Task: estimate the ML-DFT-r2SCAN result for intermetallic Ca₃Mg₇Ag₂ (space group No. 166).
Answer: ω_p 4.82 eV